Output of a DFT surrogate for real and hypothetical materials (not simulated directly)

CoF5P (C2/c) by ML-r2SCAN+U => distance to the next valence band of its spin 0.087 eV